Crystal, Symmetry, Functional, Estimated gap slope with log volume [eV]
orthorhombic Ba20OTe19, Imma, ML-r²SCAN, 1.8
CdZn2Te3, Imm2, ML-r²SCAN+rVV10, -4.1